Rough figures, taken from calculations and perturbed at random

Compound, Symmetry, System, Functional, Depth of the 0/-1 level below the CBM [eV]
4H-SiC, P63mc, chlorine at a carbon site paired with interstitial nitrogen, approximate HSE06, 0.18